Predictions of a model fitted to DFT for possibly hypothetical materials (not calculations)

formula & space group & system & functional & remark & result \\
\hline
NaNO2·3H2O & P-1 & - & ML-r2SCAN+rVV10 & - & conduction-band effective mass 9.4 m_0 \\
Sc2O3 & P21/c & (102) surface & ML-r2SCAN+rVV10 & - & valence band maximum below the vacuum level 6.35 eV \\
Ca$_6$N$_2$Te$_3$ & R-3c & - & ML-r2SCAN+rVV10 & without LO-TO splitting & highest Γ-point phonon frequency 512 cm-1 \\
Fm-3m CrN(100)/Cmc2$_1$ Bi$_2$GeO$_5$(100) heterointerface & - & - & ML-r2SCAN+rVV10 with HSE06 band edges & - & valence band offset of CrN with respect to Bi$_2$GeO$_5$ 1.98 eV \\